Rough figures, taken from calculations and perturbed at random

Crystal; Symmetry; System; Functional; Remark; Result
SnO2; P4_2/mnm; vacancy-mediated Cl diffusion on the O sublattice, rutile, q=+3; approximate r2SCAN meta-GGA; -; three-dimensional migration energy 1.69 eV
GaP; F-43m; Y migration by the vacancy mechanism, zinc-blende, on Ga's site, paired with a vacancy of Ga, charge -3; approximate r2SCAN meta-GGA; -; three-dimensional migration energy 3.08 eV
LiTaO3; R3c; Zn hopping between interstitial positions, rhombohedral, q=+2; approximate r2SCAN meta-GGA; -; 2D migration barrier in the (0 0 1) plane 1.94 eV
YOF; R-3m; Ga hopping between interstitial positions, rhombohedral, q=+1; approximate r2SCAN meta-GGA; -; 2D migration barrier in the (0 0 1) plane 0.92 eV
SrTiO3; I4/mcm; Ru hopping between interstitial positions, tetragonal, q=+1, unpaired electrons: 1; approximate HSE06 hybrid DFT; "The search reached its limit of time before it had tried every likely hop, so a lower path is likelier than usual; The lowest form's or the saddle's largest moves, in the smaller cell and then in HSE06, add up to over 0.8 Å, so HSE06's value is less sure"; three-dimensional migration energy 2.34 eV
Y3Al5O12; Ia-3d; Ga hopping between interstitial positions, garnet, q=+3; approximate r2SCAN meta-GGA; -; three-dimensional migration energy 1.21 eV
AlAs; F-43m; Ag migration by the interstitial mechanism, zinc-blende, charge +1; approximate r2SCAN meta-GGA; -; three-dimensional migration energy 0.94 eV
Ge; Fd-3m; Ta migration by the interstitial mechanism, diamond-cubic, charge +2, unpaired electrons: 3; approximate r2SCAN meta-GGA; -; three-dimensional migration energy 1.73 eV